Properties predicted by machine learning for real and hypothetical materials

AlxGa1−xP (x = 0.125)–ZnSe heterointerface, strained to Si0.375Ge0.625 (001) / ML-HSE06 with spin–orbit coupling (remark: this method failed a lab check) / valence band lineup (first layer measured from the second layer) 0.46 eV
TiC(100)/Sr3BiN(110) / ML-r2SCAN+rVV10 with HSE06 band edges (remark: this method failed a lab check) / φBn 0.91 eV
Ti3Ba2O8 (C2/c) / ML-HSE06 / electronic contribution to the dielectric constant 3.90
SnCdAg2Te2Se2 (P1) / ML-r2SCAN / εs 13.0
Cu6AlO8 (Fm-3m) / ML-r2SCAN / predicted bandgap 0.00 eV
Ga2AlTe3 (C2/m), Al and Te on each other's sites, charge: 0 / ML-r2SCAN+rVV10 / energy cost of swapping two nearby atoms 3.01 eV
Pb(111) on AlF3(11−20) (rhombohedral trifluoride structure) / ML-r2SCAN+rVV10 with HSE06 band edges / φBn 1.10 eV
CaSnF6(01-12)/monoclinic Ga2O3(100) interface / ML-r2SCAN+rVV10 (remark: this method failed a lab check) / ideal work of separation (W_sep) 0.54 J/m²